{"compound": "LaLuTl2S4", "space_group": "Cc", "method": "ML-r2SCAN+rVV10 and r2SCAN", "intensity of the strongest IR band [km/mol]": 909}
{"compound": "melt-quenched amorphous Zn37Al7.1In3.3O52.6", "method": "ML-r2SCAN with HSE06's shift", "remark": "a learned potential made the glass; this method failed a lab check", "real part of the refractive index at 633 nm": 1.978}